Co2IrSc2 (Cmmm) was studied in ML-DFT (r2SCAN), where its largest spin moment within a sphere equals 1.52 μB.
Within ML-r²SCAN+rVV10, I4/mcm BaTe2(112) on Fm-3m TiC(100) is found to have a shortest distance across of 2.58 Å.